Compound & Space group & Case & Functional & Remark & Result \\
\hline
Tm10Cu2Sn8Pt8Rh7 & Pmc21 & - & ML-r2SCAN & 4f levels left out & estimated bandgap energy 0.0 eV \\
Ba2Nb3As3 & P-6m2 & paired As-on-Nb and Nb-on-As antisites, charge: 0 & ML-r2SCAN & - & close anti-site pair energy 4.4 eV \\
amorphous SiO2/HfO2 gate stack with 75% V–25% Ga oxide dipole layer & - & - & ML-r2SCAN & a learned potential made the glass; this method failed a lab check; the HfO2 is largely crystalline & gate threshold voltage shift -0.11 V \\
HfCuGe & I4/mmm & - & ML-r2SCAN & - & resistivity ρ at 300 K 12 μΩ-cm \\